Neural-network predictions (not first-principles results):

an ML model of a dielectric-dependent hybrid+SOC gives the junction between AgNbO3 and SrxCa1−xZrO3 (x = 0.5) on a (001) SrTiO3 substrate (remark: this method failed a lab check) an Ec(Sr0.5Ca0.5ZrO3) - Ec(AgNbO3) of 2.5 eV.